Calculated results with some random noise added

approximate HSE06 gives O replacing an As atom beside Ga at an As site in zinc-blende GaAs (remark: at or just beyond a band edge in HSE06) a +2/+1 level, VBM-referenced of -0.25 eV. approximate HSE06 predicts that the nearest-neighbour configuration of one Si atom in place of a host Y atom and the O_i defect in cubic Y2O3 (Ia-3) has a pair binding energy (Si_Y(-1) + O_i(-2) → Si_Y–O_i(-3)) of -0.03 eV. approximate HSE06 predicts that a single Zr atom replacing Hf and interstitial F side by side in monoclinic HfO2 (P21/c) (remark: the host may rearrange around Zr_Hf–F_i(0); Zr_Hf–F_i can rearrange into a lower defect; the host may rearrange around F_i(0); F_i can rearrange into a lower defect) has a neutral-state association energy of -0.42 eV. approximate HSE06 predicts that Ge occupying one Si site next to N on the Si sublattice in silicon has a ε(0/-1) referenced to the valence band edge of 1.19 eV. approximate HSE06 predicts that fluorine at an oxygen site paired with hafnium substituting for zirconium in monoclinic ZrO2 has an energy gain upon F_O(+1) + Hf_Zr(0) → F_O–Hf_Zr(+1) of 0.14 eV. approximate HSE06 gives Ga on In's site next to interstitial O in bixbyite In2O3 a binding energy (positive if they attract) (Ga_In(0) + O_i(0) → Ga_In–O_i(0)) of 0.18 eV. approximate HSE06 predicts that a complex of substitutional C on the N sublattice and a Mg_Ga substitution in wurtzite GaN has a complex binding energy with E_F at mid-gap of -0.41 eV. approximate HSE06 predicts that Mg_i in charge state +2 in α-quartz SiO2 has a kinetic barrier to long-range diffusion (along [0 0 1]) of 0.04 eV.